Surrogate-model predictions

[ML-estimated HSE] ferroelectric orthorhombic HfO2, (Ti_Hf + Ta_Hf) complex (remark: shallow levels aren't counted): acceptor ionization energy (0/-) = 4.82 eV